Output of a DFT surrogate.

ML-DFT-r2SCAN predicts that orthorhombic In2Cu3Pd20PtCl (space group Immm) has a CIE 1976 lightness of 83.4.

ML-DFT-r2SCAN predicts that orthorhombic La7Zn7Ni2Pd2Pt2 (space group Pmmn) has a CIE 1976 lightness of 79.2.

ML-DFT-r2SCAN gives Mn6In2Ga (space group C2/m) a CIE 1976 lightness of 77.5.

ML-DFT-r2SCAN gives tetragonal NbMg2Zn (space group P4/mmm) a CIE 1976 lightness of 75.6.

ML-DFT-r2SCAN predicts that orthorhombic MoGe2Si3 (space group Pmc21) has a CIE 1976 lightness of 74.4.

ML-DFT-r2SCAN predicts that orthorhombic EuCuIn4 (space group Cmcm) has a CIE 1976 lightness of 86.7.

ML-DFT-r2SCAN gives tetragonal NdCuSb2 (space group P4/nmm) a CIE 1976 lightness of 74.4.

ML-DFT-r2SCAN predicts that tetragonal Sc2Al7Ru (space group P-4m2) has a CIE 1976 lightness of 81.0.